Approximate values from a learned model (not first-principles results)

Calculations on an amorphous SiO2/HfO2 stack with an oxide layer whose cations are 75% technetium and 25% zirconium with ML-r2SCAN meta-GGA (remark: a learned potential made the glass; this method failed a lab check; the HfO2 is largely crystalline) yield a threshold shift of -0.18 V.
Calculations on an amorphous SiO2/HfO2 stack with an oxide layer whose cations are 75% vanadium and 25% gadolinium with ML-r2SCAN meta-GGA (remark: a learned potential made the glass; this method failed a lab check; the HfO2 is largely crystalline) yield a threshold shift of -0.24 V.
Calculations on an amorphous SiO2/HfO2 stack with an oxide layer whose cations are 50% cesium and 50% vanadium with ML-r2SCAN meta-GGA (remark: a learned potential made the glass; this method failed a lab check; the HfO2 is largely crystalline) yield a threshold shift of -1.27 V.
Calculations on an amorphous SiO2/HfO2 stack with an oxide layer whose cations are 75% terbium and 25% promethium with ML-r2SCAN meta-GGA (remark: a learned potential made the glass; this method failed a lab check; the HfO2 is largely crystalline) yield a threshold shift of -0.45 V.
Calculations on amorphous SiO2/HfO2 with an oxide layer of 75% W and 25% Ta with ML-r2SCAN meta-GGA (remark: a learned potential made the glass; this method failed a lab check; the HfO2 is largely crystalline) yield a threshold shift of -0.22 V.
Calculations on amorphous SiO2/HfO2 with an oxide layer of 75% In and 25% Sc with ML-r2SCAN meta-GGA (remark: a learned potential made the glass; this method failed a lab check; the HfO2 is largely crystalline) yield a threshold shift of -0.14 V.
Calculations on the amorphous SiO2/HfO2 interface modified by a layer of tellurium oxide with ML-r2SCAN meta-GGA (remark: a learned potential made the glass; this method failed a lab check; the HfO2 is largely crystalline) yield a threshold shift of -0.91 V.
Calculations on an amorphous SiO2/HfO2 stack with an oxide layer whose cations are 75% barium and 25% ytterbium with ML-r2SCAN meta-GGA (remark: a learned potential made the glass; this method failed a lab check; the HfO2 is largely crystalline) yield a threshold shift of -1.16 V.
With ML-r2SCAN meta-GGA, we obtain for an amorphous SiO2/HfO2 stack with an oxide layer whose cations are 75% phosphorus and 25% strontium (remark: a learned potential made the glass; this method failed a lab check; the HfO2 is largely crystalline) a threshold shift of -0.62 V.
With ML-r2SCAN meta-GGA, we obtain for an amorphous SiO2/HfO2 stack with an oxide layer whose cations are 75% dysprosium and 25% lithium (remark: a learned potential made the glass; this method failed a lab check; the HfO2 is largely crystalline) a threshold shift of -0.57 V.
With ML-r2SCAN meta-GGA, we obtain for amorphous SiO2/HfO2 with an oxide layer of 75% Sc and 25% In (remark: a learned potential made the glass; this method failed a lab check; the HfO2 is largely crystalline) a threshold shift of -0.11 V.
With ML-r2SCAN meta-GGA, we obtain for amorphous SiO2/HfO2 with an oxide layer of 75% Eu and 25% Ca (remark: a learned potential made the glass; this method failed a lab check; the HfO2 is largely crystalline) a threshold shift of -0.54 V.
Calculations on an amorphous SiO2/HfO2 stack with an oxide layer whose cations are 50% uranium and 50% lanthanum with ML-r2SCAN meta-GGA (remark: a learned potential made the glass; this method failed a lab check; the HfO2 is largely crystalline) yield a threshold shift of -0.33 V.
Calculations on an amorphous SiO2/HfO2 stack with an oxide layer whose cations are 50% silver and 50% magnesium with ML-r2SCAN meta-GGA (remark: a learned potential made the glass; this method failed a lab check; the HfO2 is largely crystalline) yield a threshold shift of -0.79 V.
With ML-r2SCAN meta-GGA, we obtain for an amorphous SiO2/HfO2 stack with an oxide layer whose cations are 75% germanium and 25% niobium (remark: a learned potential made the glass; this method failed a lab check; the HfO2 is largely crystalline) a threshold shift of -0.10 V.
With ML-r2SCAN meta-GGA, we obtain for amorphous SiO2/HfO2 with an oxide layer of 50% In and 50% Yb (remark: a learned potential made the glass; this method failed a lab check; the HfO2 is largely crystalline) a threshold shift of -0.17 V.
Calculations on an amorphous SiO2/HfO2 stack with an oxide layer whose cations are 75% polonium and 25% calcium with ML-r2SCAN meta-GGA (remark: a learned potential made the glass; this method failed a lab check; the HfO2 is largely crystalline) yield a threshold shift of -0.87 V.
With ML-r2SCAN meta-GGA, we obtain for the amorphous SiO2/HfO2 interface modified by a layer of phosphorus oxide (remark: a learned potential made the glass; this method failed a lab check; the HfO2 is largely crystalline) a threshold shift of -0.48 V.
With ML-r2SCAN meta-GGA, we obtain for an amorphous SiO2/HfO2 stack with an oxide layer whose cations are 50% gadolinium and 50% strontium (remark: a learned potential made the glass; this method failed a lab check; the HfO2 is largely crystalline) a threshold shift of -0.86 V.
With ML-r2SCAN meta-GGA, we obtain for amorphous SiO2/HfO2 with an oxide layer of 75% Th and 25% Pr (remark: a learned potential made the glass; this method failed a lab check; the HfO2 is largely crystalline) a threshold shift of -0.44 V.
Calculations on an amorphous SiO2/HfO2 stack with an oxide layer whose cations are 50% cesium and 50% promethium with ML-r2SCAN meta-GGA (remark: a learned potential made the glass; this method failed a lab check; the HfO2 is largely crystalline) yield a threshold shift of -1.25 V.
With ML-r2SCAN meta-GGA, we obtain for an amorphous SiO2/HfO2 stack with an oxide layer whose cations are 50% holmium and 50% zirconium (remark: a learned potential made the glass; this method failed a lab check; the HfO2 is largely crystalline) a threshold shift of -0.21 V.
Calculations on an amorphous SiO2/HfO2 stack with an oxide layer whose cations are 75% actinium and 25% silver with ML-r2SCAN meta-GGA (remark: a learned potential made the glass; this method failed a lab check; the HfO2 is largely crystalline) yield a threshold shift of -0.80 V.